Please note that all values here are machine-learned estimates of the indicated method's results, not actual calculations or measurements. Some random noise has been added.

We report the ML-predicted HSE06 vacancy-dopant cluster binding energy (amount by which the neutral cluster lies below all its isolated neutral parts) for a vacant site bordered by one Mg and three N in substitutional positions in silicon as 8.63 eV.
With the ML-predicted HSE06 functional, the binding energy (drop in energy from two distant neutral defects to one neutral pair) for GaSb with an interstitial Mo atom sitting right next to the vanadium interstitial works out to 1.85 eV.
Q: What is the ML-predicted HSE06 neutral-state binding energy for substitutional Se on the P site and Sb at a site normally held by P side by side in InP (F-43m)? A: 0.2 eV.
Modelling substitutional O on the Ge site with Au occupying one Si site as its nearest neighbour in SiGe, ordered as zinc blende (the real alloy is random) (remark: all defects neutral) with ML-predicted HSE06, one finds that the pair binding energy is about 1.8 eV.
Evaluating the work of separation (relaxed, with the impurity staying on whichever surface gives the lower energy) for the interface between Au(111) and C40-type NbSi2(11-21) containing 12.1 C atoms per square nanometre (remark: not checked against measurements) with ML-predicted r2SCAN gives 0.33 J/m².
If ML-predicted HSE06 is used for monolayer WS2 in which a vacancy on the S sublattice has captured an added Zn atom on top of the layer, the resulting defect binding energy (pair and separate parts all uncharged, positive means bound) is about 2.71 eV.
With ML-predicted r2SCAN, the dopant segregation energy (positive if the dopant prefers the semiconductor interior to every interface site) for a single B interstitial at the interface of Si(110) with an overlayer of Cd (hcp) (remark: an idealized interface) is -1.90 eV.
Q: What is the ML-predicted HSE06 binding energy (cost of moving the two defects far apart, all species neutral) for the Au interstitial paired with Ga on the Ti sublattice at nearest-neighbour distance in tetragonal SrTiO3? A: 0.8 eV.
With exchange and correlation described by ML-predicted HSE06, the neutral complex binding energy for SiGe, ordered as zinc blende (the real alloy is random) containing the Pt_Ge substitutional defect and a single Si vacancy as nearest neighbours is 2.1 eV.
ML-predicted r2SCAN puts the segregation energy (minimum dopant energy over interface sites minus its energy within the semiconductor) for an interface between Li and Ge(001) containing Ru at an interstitial site (remark: an idealized interface) at -1.1 eV.
The short answer is that the ML-predicted r2SCAN+rVV10 relaxed work of separation (impurity left on the energetically preferred surface) for the Bi(0001)-on-BaO-ended cubic perovskite-type BaTiO3(001) interface carrying Cl at 5.4 atoms per nm² (remark: this method failed a lab check: a work of adhesion's change between two substrates) is about 0.9 J/m².
For a system consisting of the Ni(001)/LiTaO3(11-20) (lithium niobate structure) interface after the addition of 4.9 atoms of N per square nanometre (remark: this method failed a lab check: a work of adhesion's change between two substrates), the ML-predicted r2SCAN+rVV10 relaxed adhesion energy (work per area to split the interface, minimized over which surface keeps the impurity) is 1.2 J/m2.
The entry for a defect pair in α-Al2O3 with a single Sb atom replacing O next to the Au interstitial (remark: all defects neutral) records the ML-predicted HSE06 defect-pair binding energy as about 1.3 eV.
Result for the 1NN complex of the Li_Te substitutional defect with a single H atom replacing Mo in monolayer MoTe2, ML-predicted HSE06 level, neutral-pair binding energy: 1.8 eV.
In the ML-predicted r2SCAN description of RhSi on Si(110) with an extra Pd atom between lattice sites at the interface (remark: an idealized interface), the interface segregation energy is -1.55 eV.
The neutral-pair binding energy obtained with ML-predicted HSE06 for the Ag interstitial as a nearest neighbour of a single Be atom replacing Ge in SiGe (F-43m) is 1.8 eV.
For reference, the ML-predicted r2SCAN segregation energy per dopant atom for the B_Si substitutional defect in the interfacial region of amorphous Hf0.6Mg0.4O1.6/Si(001) (remark: an idealized interface; a learned potential made the glass) is -0.3 eV.
What does ML-predicted r2SCAN+rVV10 give for the relaxed work of separation (cost per unit area of detaching the film, with the impurity on the more favourable face) of the K(110)/TiSi(001) (FeB structure) stack with N at a dose of 3.5e14 cm^-2 between the layers (remark: this method has passed no lab check, and failed one on pairs that react)? about 1.1 J/m2.
